Surrogate-model predictions

θ-Al2O3 (C2/m), Ca at the Al position adjacent to Ti at the Al position by ML-estimated HSE06 => Eb for Ca_Al^- + Ti_Al^0 ⇌ (Ca_Al–Ti_Al)^- (energy released on pairing) 0.11 eV
SiC (F-43m), W migration by the vacancy mechanism, 3C, on Si's site, paired with a vacancy of Si, charge -2 by ML-estimated r2SCAN => migration barrier 4.09 eV
monoclinic HfO2 (P21/c), vacancy of Hf next to interstitial Co by estimated HSE06 => Eb for V_Hf^4- + Co_i^0 ⇌ (V_Hf–Co_i)^4- (energy released on pairing) 1.8 eV
Si, substitutional Au dopant adjacent to a substitutional Pt dopant by ML-predicted HSE06 => Eb for Au_Si^- + Pt_Si^0 ⇌ (Au_Si–Pt_Si)^- (energy released on pairing) 1.59 eV